Machine-learning estimates, not calculations

Cmcm La₃TaO₇(001) covered by R3m GeTe(112̄0) by ML-predicted r²SCAN+rVV10 → work of separation 0.67 J/m²
P6/mmm MgB2(10-10) on Fm-3m Rb2Te(111) by ML-predicted r²SCAN+rVV10 (remark: this method failed a lab check: work of separation) → work of separation 0.66 J/m²
Fm3̄m LiF(100) covered by I4̄ ZnAl₂Se₄(100) by ML-predicted r²SCAN+rVV10 → work of separation 0.13 J/m²
Al3Sc(111) on LiCl(001) (rock salt structure) by ML-predicted r²SCAN+rVV10 (remark: this method failed a lab check: a work of adhesion's change between two substrates) → work of separation 0.33 J/m²
I4₁/a ZrGeO₄(001) covered by P4/mmm NbIr(101) by ML-predicted r²SCAN+rVV10 (remark: this method failed a lab check: work of separation) → work of separation 2.1 J/m²
Fm3̄m Pt(110) covered by P4/mbm YB₄(110) by ML-predicted r²SCAN+rVV10 → work of separation 5.15 J/m²
Rh(001) in contact with Sn-ended SrSnO₃(010) (orthorhombic perovskite structure) by ML-predicted r²SCAN+rVV10 (remark: this method failed a lab check: a work of adhesion's change between two substrates) → work of separation 2.32 J/m²
Zn(0001) in contact with BeAl₂O₄(100) (olivine structure) by ML-predicted r²SCAN+rVV10 (remark: this method failed a lab check: a work of adhesion's change between two substrates) → work of separation 1.09 J/m²
Cmcm Pd₃S(111) covered by Fm3̄m TaC(100) by ML-predicted r²SCAN+rVV10 → work of separation 2.79 J/m²
Al(001) in contact with Ga₂O₃(0001) (corundum structure) by ML-predicted r²SCAN+rVV10 (remark: this method failed a lab check: a work of adhesion's change between two substrates) → work of separation 1.62 J/m²
I4/mmm Pt₂Si(112) covered by Pnma FeB(001) by ML-predicted r²SCAN+rVV10 → work of separation 2.83 J/m²
I4/mmm BaO₂(001) covered by R3̄m SrCeN₂(101̄4) by ML-predicted r²SCAN+rVV10 → work of separation 1.42 J/m²
P4₂/mnm ZnF₂(101) covered by Pnma PtSi(011) by ML-predicted r²SCAN+rVV10 (remark: this method failed a lab check: work of separation) → work of separation 1.12 J/m²
Cmc2₁ Ag₂GeS₃(110) covered by I4̄2d AgAlTe₂(101) by ML-predicted r²SCAN+rVV10 → work of separation 0.61 J/m²
Pm-3m CoGa(110) on Pbam Ru5Si3(110) by ML-predicted r²SCAN+rVV10 → work of separation 3.96 J/m²
Pmmn Cu3Sn(001) on Pna21 BiInO3(100) by ML-predicted r²SCAN+rVV10 (remark: this method failed a lab check: work of separation) → work of separation 1.06 J/m²
P6₃/mmc MoS₂(0001) covered by R3̄m AgScO₂(0001) by ML-predicted r²SCAN+rVV10 → work of separation 0.97 J/m²
C2/m NbAs₂(201̄) covered by P4₁32 Mo₃Al₂C(100) by ML-predicted r²SCAN+rVV10 → work of separation 2.73 J/m²
Fm3̄m PaN(100) covered by P6₃/m Nb₃S₄(101̄0) by ML-predicted r²SCAN+rVV10 → work of separation 2.02 J/m²
P2₁2₁2₁ BeO₂H₂(001) covered by R3̄m CuInO₂(011̄2) by ML-predicted r²SCAN+rVV10 → work of separation 0.82 J/m²
Fdd2 Ba₃P₄(110) covered by Im3̄m Cr(100) by ML-predicted r²SCAN+rVV10 (remark: this method failed a lab check: work of separation) → work of separation 1.95 J/m²
F4̄3m BN(110) covered by I4₁/amd Sn(110) by ML-predicted r²SCAN+rVV10 (remark: this method failed a lab check: work of separation) → work of separation 0.38 J/m²
Os(0001) in contact with Mo-ended Mo₃Si(001) (A15 structure) by ML-predicted r²SCAN+rVV10 (remark: this method has passed no lab check, and failed one on pairs that react) → work of separation 4.39 J/m²
Cmcm ZrGe₂(010) covered by Fm3̄m DyH₂(111) by ML-predicted r²SCAN+rVV10 → work of separation 2.34 J/m²